BaSi2O5 (Pnma), antimony incorporated on the silicon sublattice (Sb_Si)
functional: ML-r2SCAN with HSE06 band edges
remark: further charges may be stable
acceptor ionization energy (-/0): 3.86 eV

(100)-oriented Ca2YZn6Sn3 surface (P-1)
functional: ML-RPBE
DFT-RPBE adsorption energy E_ads of H: -0.17 eV

C11H13BO3Se (P-1)
functional: ML-r2SCAN+rVV10
estimated bandgap: 3.28 eV

Sr3P6O6N8 (P-3), interstitial chlorine atom (Cl_i), in the growth that favours it most
functional: ML-r2SCAN with HSE06 band edges
remark: further charges may be stable
ΔHf (EF = E_VBM + Eg/2): 3.46 eV

CuPd (110)–BeO (10−10) interface
functional: ML-r2SCAN+rVV10 with HSE06 band edges
Schottky barrier height for electrons: 5.64 eV

Ca3AlP3 (Cmce), phosphorus on the calcium site (P_Ca)
functional: ML-DFT-HSE06
remark: further charges may be stable
acceptor ionization energy (-/0): 1.24 eV

(010)-oriented Mg2ZnSe6 surface (P2_1/c)
functional: ML-r2SCAN+rVV10
E_surf: 0.49 J/m²

glassy Zn2Te59Se39
functional: ML-r2SCAN with HSE06's shift
remark: a learned potential made the glass; this method failed a lab check
estimated optical band gap Eg from the Tauc plot: 0.63 eV

AlxGa1−xP (x = 0.1875)/AlxGa1−xAs (x = 0.75) interface (substrate: In0.4375Ga0.5625As(001))
functional: ML-HSE06 + spin-orbit coupling
remark: this method failed a lab check
VBO (Al0.1875Ga0.8125P relative to Al0.75Ga0.25As): 0.12 eV

γ-Mg2GeO4 (110)/trigonal CaIr2P2 (10-10)
functional: ML-r2SCAN+rVV10 with HSE06 band edges
VBO (Mg2GeO4 relative to CaIr2P2): -3.76 eV

hexagonal BN (0001)/matlockite-type BaHBr (001) interface
functional: ML-r2SCAN+rVV10
remark: this method failed a lab check
work of separation (WoS): 0.24 J/m²

InP (F-43m), iridium incorporated on the indium sublattice (Ir_In)
functional: ML-r2SCAN+rVV10 with HSE06 band edges
remark: further charges may be stable
ε(0/+) − Ev: 0.73 eV

Pm-3m SrHg(110) on R-3m AgScO2(01-12)
functional: ML-r2SCAN+rVV10
remark: this method failed a lab check
work of separation (WoS): 1.32 J/m²

glassy 63.9SiO2·27.9La2O3·8.2P2O5
functional: ML-r2SCAN with HSE06's shift
remark: a learned potential made the glass; this method failed a lab check
estimated optical band gap Eg from the Tauc plot: 6.50 eV

Mg13B3Ir2Pt9Au6 (F-43m)
functional: ML-DFT-r2SCAN
intrinsic resistivity at 300 K: 21.2 uOhm cm

CdTe (F-43m), antimony incorporated on the tellurium sublattice (Sb_Te)
functional: ML-DFT-HSE06
remark: further charges may be stable
acceptor ionization energy (-/0): 0.45 eV

(111)-oriented LaIrPtAl2 surface (P4/nmm)
functional: ML-RPBE
adsorption energy of OH calculated with the RPBE functional: -1.33 eV

Y6In2FeAg4 (Amm2)
functional: ML-DFT-r2SCAN
Drude plasma frequency: 2.31 eV

scandium in cobalt at 750 K
functional: ML-DFT-r2SCAN
ΔG_seg at grain boundaries: -0.78 eV

hexagonal Ti (0001)/rhombohedral MgAl2Se4 (0001) interface
functional: ML-r2SCAN+rVV10
remark: this method failed a lab check
work of separation (WoS): 1.21 J/m²

In0.3125Ga0.6875As0.4375P0.5625/InxAl1−xAs (x = 0.3125) interface (substrate: Al0.875Ga0.125Sb(001))
functional: ML-HSE06 + spin-orbit coupling
remark: this method failed a lab check
CBO (In0.3125Al0.6875As relative to In0.3125Ga0.6875As0.4375P0.5625): 0.57 eV

glassy 51.5Ta2O5·37.9TiO2·10.6SiO2
functional: ML-r2SCAN+rVV10
remark: a learned potential made the glass
gravimetric density: 6.45 g cm⁻³

cubic Laves phase MgCu2 (111) on rhombohedral Sb2Te2Se (0001)
functional: ML-r2SCAN+rVV10 with HSE06 band edges
remark: this method failed a lab check
Schottky barrier height for electrons: -0.31 eV

NbTa2N3 (P6_3/mcm)
functional: ML-DFT-r2SCAN
formation energy: -1.29 eV per atom